Machine-learning estimates, not calculations

ML-predicted hybrid DFT (HSE06) gives the vacancy-Na pair (V_Hf–Na_i) in m-HfO2 a complex binding energy (Fermi level in the middle of the gap, positive = bound) of 3.46 eV.
ML-hybrid DFT (HSE06) predicts that the Be-N pair (Be_Si–N_i) in 4H-SiC has a complex binding energy (Be_Si^2- + N_i^0 → (Be_Si-N_i)^2-, positive = bound) of 0.95 eV.